Properties predicted by machine learning for materials that may not exist (not calculations).

ML-RPBE gives SrSe4Te7 (0001) (P-3m1) a ΔE_CO* (RPBE) of 0.0 eV.
ML-RPBE gives PbCu3 (210) (Pm-3m) an E_ads(S) from RPBE of -0.9 eV.
ML-DFT-r2SCAN gives Rh7HfP2 (001) (I4/mmm) an E_ads(F) from r2SCAN of -0.6 eV.
ML-DFT-r2SCAN predicts that the (11-2) surface of Cu(HSO4)2 (C2/m) has an E_ads(H) from r2SCAN of -0.5 eV.
ML-DFT-r2SCAN gives MnNbGe5 (110) (Cmmm) an energy of adsorption of NH3 (r²SCAN meta-GGA) of -0.7 eV.
ML-RPBE gives CuIr (0001) (R-3m) a ΔE_CO* (RPBE) of -1.5 eV.
an ML model of the study of adsorption in HSE06 (starting from r2SCAN's structures) gives chalcopyrite MgSiSb2 (110) a HSE06-calculated hydrogen adsorption energy ΔE_H of 0.0 eV.
ML-DFT-r2SCAN gives Zn3AgMg2 (11-21) (P6/mmm) an E_ads(H) from r2SCAN of -0.1 eV.